Estimates, from a fitted model

For each compound: ML-estimated second-order elastic constant C13 [gigapascals]; ML-estimated Debye temperature [kelvin]
FB2, 13, 590
platinum fluoride (PtF2), 90, 220
Na6TiBe2Nb2O12, 52, 520
TmH3Rh2Se3S3, 37, 240
InAsS4, 22, 200
cesium tin fluoride (Cs2SnF6), 11, 170
rubidium cerium telluride (Rb9CeTe6), 7.7, 130
intermetallic Ru0.3V0.7, 160, 500
Zn0.01Cd0.98Pd0.0095Pt0.0005CO3, 77, 390
intermetallic Fe0.98Co0.02Pd, 140, 340
R-3 SrMg(CO3)2, 56, 500
TeO, 21, 220
F2, 2.7, 160
intermetallic CrAl2, 56, 520
NiBrF, 16, 240
CoS2F7, 11, 250